Estimates for ideal, clean interfaces

- Cmmm Ta5B6(010) on P-3m1 NiTe2(0001): surrogate r2SCAN+rVV10 ideal work of separation (W_sep) 1.82 J m⁻²